Estimates, from a fitted model

For each compound: ML-estimated band gap [eV]; ML-estimated rigidity [GPa]
BaZr0.9Fe0.1O3 3.04 90
K2CdCl4 5.09 8.9
Mg9Sr4H2N8 2.59 59
Be2LaH7 3.45 37.4
GeTe2Se6 1.26 12.4
Al7Ba9K3P14 1.78 24.0
Y1.8Sm0.2O3 5.63 66
AgSmTeS (Pbca) 1.54 24.7
K2CoSi3Se8 2.05 11.1
GeO0.32Se0.68 1.47 18.0
LiHf2InO6 4.84 76
CsInSiS4 3.52 11.1
Cd3S1.8O0.2I2 2.52 11.4
Na0.92Li0.08Cr3O8 1.54 25.2
Pr3MoCl3O6 3.05 42.0
Sb2Se0.66S2.34 1.48 16.0